{"compound": "Nb₆V₄N₅", "space_group": "Cmcm", "method": "ML-r²SCAN", "D(EF) with spin-orbit interaction [per eV per atom]": 0.478}
{"compound": "Sc₃RhSi₃", "space_group": "Pnma", "method": "ML-r²SCAN", "D(EF) with spin-orbit interaction [per eV per atom]": 0.461}